Within ML-r²SCAN+rVV10, KSbP₂S₆ (space group #4) is found to have an electron effective mass m* of 2.55 m0.